Estimated by a model fitted to DFT

Calculations on hexagonal Tc(10-10) grown on orthorhombic SrCaSi(001) with ML-predicted r2SCAN+rVV10 (remark: this method failed a lab check: work of separation) yield a work of interfacial separation of 2.39 J m⁻².
With ML-predicted r2SCAN+rVV10, we obtain for R-3m PtCoO2(0001) on I4/mmm MoSi2(101) a work of interfacial separation of 5.85 J m⁻².